Note: every value here is a machine-learned estimate of the named method's result; none was calculated or measured. Some random noise has been added.

Based on ML-estimated HSE06, the binding energy (positive if they attract) (between neutral defects) for a nearest-neighbor N_i–Ni_i pair in α-germanium is estimated at 2.2 eV.
ML-estimated HSE06 | a monovacancy with four P substituted in its first shell in silicon with an extra S atom between lattice sites attached (remark: all defects neutral) | stepwise interstitial binding energy | about 1.6 eV
Evaluating the E_bind (neutral defects, energy cost of separating the pair) for interstitial S next to interstitial Sc in diamond cubic Si (Fd-3m) with ML-estimated HSE06 gives 1.2 eV.
ML-estimated HSE06 predicts the incremental interstitial binding energy for the vacancy-dopant cluster BV in Ge with the Al_i defect attached (remark: all defects neutral) to be 6.3 eV.
If ML-estimated HSE06 is used for the defect in diamond-cubic germanium made by adding Ru at an interstitial site to a vacancy whose nearest neighbours include four Al, the resulting trap binding energy (last interstitial only, all species neutral, positive if trapped) is 2.7 eV.
For the binding energy (positive if they attract) (between neutral defects) of substitutional beryllium on the germanium site complexed with substitutional beryllium on the silicon site (BeGe–BeSi) in zinc-blende SiGe (No. 216, ordered arrangement of the alloy atoms), ML-estimated HSE06 yields 0.7 eV.
For a system consisting of the Au(i)-Re(Si) associate in zinc-blende Si0.5Ge0.5 (chemically ordered alloy), the ML-estimated HSE06 Eb (isolated defects minus complex) for neutral defects is about 1.19 eV.
According to ML-estimated HSE06, the association energy (positive means attraction) for neutral defects for Nbᵢ-O_Ge in α-germanium equals 3.12 eV.
Note that the ML-estimated HSE06 interstitial binding energy (relative to the existing neutral cluster and a distant neutral interstitial, positive if bound) for the Al_i defect bound to the Ga3V complex in diamond-cubic Ge (#227) is about 4.3 eV.
For the W-Mg pair (W_Si–Mg_Si) in Si, the pair binding energy for neutral defects (isolated defects minus complex) expected from ML-estimated HSE06 is 1.6 eV.
The E_bind for neutral pair from neutral constituents (positive = bound) for substitutional silver complexed with substitutional oxygen (Ag_Ge–O_Ge) in Ge, according to ML-estimated HSE06, is 1.9 eV.
For a pair made of oxygen at the germanium position and vanadium at the silicon position in zinc-blende SiGe (compositionally ordered alloy), the binding energy (positive if they attract) (between neutral defects) expected from ML-estimated HSE06 is about 2.28 eV.
The Eb (neutral pair from neutral constituents, positive = bound) obtained with ML-estimated HSE06 for a complex of a substitutional tantalum impurity and a substitutional beryllium impurity (Ta_Si–Be_Si) in silicon-I is 1.8 eV.
If you need the binding energy E_b (neutral defects, positive means attraction) for Bi on Si's site next to Pt on Si's site in zinc-blende SiGe (F-43m, an ordered alloy), ML-estimated HSE06 gives 1.2 eV.
The ML-estimated HSE06 value of the association energy (positive if bound) for neutral defects for Ca on Ge's site next to interstitial Hf in diamond-cubic Ge (Fd-3m) is 2.4 eV.
